| formula | symmetry | method | estimated energy band gap [eV] |
|---|---|---|---|
| Y11Ta2Br3O9F22 | #2 | ML-r2SCAN+rVV10 | 3.5 |